Approximate values from a learned model for materials that may not exist (not calculations)

rhombohedral CuPt$_{3}$Sr$_{2}$ [R$\bar{3}$m, #166]
functional: ML-r²SCAN
Re(ε) at 633 nm: -3.0

hexagonal In$_{2}$ZnTi$_{6}$ [P$\bar{6}$2m, #189]
functional: ML-r²SCAN
Re(ε) at 633 nm: 0.7

trigonal Ga$_{2}$Rh$_{2}$ScLa [P$\bar{3}$m1, #164]
functional: ML-r²SCAN
Re(ε) at 633 nm: -1.2

tetragonal RhCa$_{2}$N [P4/mmm, #123]
functional: ML-r2SCAN+rVV10
Re(ε) at 633 nm: -2.0